Compound  Functional  Remark  Schottky barrier to the conduction band [eV]
α-Ga2O3(0001) covered by ScNi2  ML-r²SCAN with HSE06 band edges  this method failed a lab check  0.04